Formula & Space group & Method & m$_{h}$* [m_e] \\
\hline
Li$_{3}$LaBi$_{2}$S$_{6}$ & C2/m & ML-HSE06+SOC & 0.6 \\
Na$_{2}$LiGdBr$_{6}$ & C2 & ML-r²SCAN+rVV10 & 2.7 \\
Na3Sr2PaO6 & C2/m & ML-DFT-r2SCAN & 4 \\
MnPbF6 & R-3 & ML-r²SCAN+U & 1.9 \\